# ML estimates (not calculations)

At the ML-r²SCAN level, the (11-20) facet of trigonal Zr6YTe8 (P-3) shows a ΔE_Cl* (r2SCAN) of -2.90 eV.
According to an ML model of a dielectric-dependent hybrid + spin-orbit coupling, the β-Al0.75In0.5Ga0.75O3/β-(InxGa1−x)2O3 (x = 0.125) interface, strained to β-Ga2O3 (010) (remark: this method failed a lab check) has a valence band offset ΔEv (positive if lower in β-In0.25Ga1.75O3) of 0.08 eV.